Estimates, from a fitted model

compound | ML-estimated band gap [eV]
ClH3O12Rb4Se3 (space group C2/c), 5.0
BaPb0.1Sn0.9O3, 3.0
In2.045Al0.04S3, 2.2
CuS12Tl3V2, 1.1
chalcopyrite BeGeP2, 1.8
Ba7Zn2Ru2Cl4O11, 1.6
Er0.28Sm3.72Si2S3O7, 3.5
KSe4Si2, 2.7
InN0.9As0.1 (space group P63mc), 0.72
Ca3Sb2S7, 2.0
CoGeS3, 1.7
Bi3LaS6, 0.9
KS7SmTa2, 1.4
CsTb9Cd3.3Hg0.7Se18, 1.7
Hg0.7Zn0.3Te, 0.28
As2Cl3Nd5S9, 2.5